Estimates, from a fitted model

For each compound: ML-estimated electrical resistivity [μΩ cm]; ML-estimated highest zone-centre phonon frequency [cm^-1]
EuPCo: 176 330
DyRu2CP: 87 750
Ba2Y(NiO2)4: 126 640
ScAl2Sn2: 25.6 310
Gd3Co4SiGe4: 95 360
CeNiIn3.9Zn0.1: 35.0 200
Mn3Si0.09P0.91 (I-4): 275 440
Mn2Mg3P13Co18: 125 450